In place of calculations or measurements, all entries below give a machine-learned model's estimate of what the named method would yield. Some random noise has been added.

Density functional theory with ML-r2SCAN+rVV10 puts the relaxed adhesion energy (work per area to split the interface, minimized over which surface keeps the impurity) for titanium nitride (001) on M′-fergusonite-type yttrium tantalate (010) with S at 8.7 atoms per nm² where the two meet (remark: this method failed a lab check: a work of adhesion's change between two substrates) at about 0.2 J m⁻².
At the ML-r2SCAN+rVV10 level, the film-substrate work of separation (including relaxation, with the impurity remaining on the surface where it is more stable) for nickel monoaluminide (110) deposited over B at a coverage of 2/3 ML on Sc-terminated aluminium diboride-type scandium diboride (11-21) (remark: this method has passed no lab check, and failed one on pairs that react) is 3.7 J m⁻².
Our ML-r²SCAN estimate of the relaxed separation work (lower of the values for leaving the impurity on the film or on the substrate) for rhenium (0001) bonded to rock salt-type niobium nitride (001) with B impurities at 1.2e15 cm⁻² in between (remark: not checked against measurements) is 2.5 J m⁻².
In the case of iron (110) deposited over 1.3e15 atoms/cm² of H on Al-terminated γ-LiAlO2-type lithium aluminate (101) (remark: this method failed a lab check: a work of adhesion's change between two substrates), the work of separation from ML-r2SCAN+rVV10 is 0.91 J m⁻².
For the relaxed separation work of a layer of silver (111) on a substrate of Ru-terminated caesium chloride-type ruthenium monosilicide (111) with a sheet density of 1.0e15 F atoms per cm² sandwiched between them (remark: this method has passed no lab check, and failed one on pairs that react), ML-r2SCAN+rVV10 yields 1.00 J m⁻².
According to ML-r2SCAN+rVV10, the relaxed film-substrate work of separation for rock salt-type zirconium nitride (110) coated with molybdenum (110), with 12.4 atoms/nm² of Cl at the boundary (remark: this method has passed no lab check, and failed one on pairs that react) equals 2.55 J m⁻².
